Machine-learning estimates, not calculations

Ta2C (0001) deposited on Pd13Te3 (111) was studied in estimated r2SCAN+rVV10, where its ideal work of separation equals 4.3 J m⁻².